At the ML-hybrid DFT (HSE06) level, Ti₄YCaBaKO₁₂ in No. 44 shows a formation enthalpy of -3.21 eV per atom.